A fitted model's guesses for possibly hypothetical materials (not first-principles results)

Task: estimate the ML-DFT (r2SCAN) result for trigonal Sr3Ga3NbSi2O14 (SNGS) (space group P321).
Answer: polaron binding energy for electrons 289 meV

Task: estimate the ML-DFT (r2SCAN) result for tetragonal Ba4 O1 P1 Sb1 (space group I4mm).
Answer: polaron binding energy for electrons 31 meV

Task: estimate the ML-DFT (r2SCAN) result for rhombohedral Na1 S2 Sc1 (space group R-3m).
Answer: polaron binding energy for electrons 81 meV

Task: estimate the ML-DFT (r2SCAN) result for cubic Mg31 O32 Zn1 (space group Pm-3m).
Answer: polaron binding energy for electrons 159 meV

Task: estimate the ML-DFT (r2SCAN) result for monoclinic Ce9 Na16 O27 (space group Cm).
Answer: polaron binding energy for electrons 297 meV

Q: What does ML-DFT (r2SCAN) give for cubic Ca3As2 (calcium arsenide) (space group Ia-3)?
A: The polaron binding energy for electrons is 30 meV.

Task: estimate the ML-r2SCAN+rVV10 and r2SCAN result for monoclinic Mg2 Se4 Si1 (space group P21/c).
Answer: polaron binding energy for electrons 42 meV

Task: estimate the ML-DFT (r2SCAN) result for orthorhombic O6 Sr1 Te2 (space group Cmcm).
Answer: polaron binding energy for electrons 182 meV

Q: What does ML-r2SCAN+rVV10 and r2SCAN give for rhombohedral Se3 Si1 Te1 (space group R-3)?
A: The polaron binding energy for electrons is 15 meV.

Q: What does ML-DFT (r2SCAN) give for KRb2Ag3O3 (space group P21)?
A: The polaron binding energy for electrons is 88 meV.

Task: estimate the ML-DFT (r2SCAN) result for monoclinic Al1 Li5 Se4 (space group P21/m).
Answer: polaron binding energy for electrons 68 meV

Q: What does ML-DFT (r2SCAN) give for monoclinic Hf3 O8 Sr2 (space group C2/m)?
A: The polaron binding energy for electrons is 203 meV.

Task: estimate the ML-r2SCAN+rVV10 and r2SCAN result for orthorhombic Ca2 Mg1 Sb4 Sr2 Zn1 (space group Cmc21).
Answer: polaron binding energy for electrons 13 meV

Q: What does ML-DFT (r2SCAN) give for trigonal Ba3 Ga3 O14 Ti2 V1 (space group P321)?
A: The polaron binding energy for electrons is 327 meV.

Q: What does ML-DFT (r2SCAN) give for ZnAl2SeS3 (space group P1)?
A: The polaron binding energy for electrons is 32 meV.

Task: estimate the ML-DFT (r2SCAN) result for monoclinic Li2 O3 Pd1 (space group C2/m).
Answer: polaron binding energy for electrons 127 meV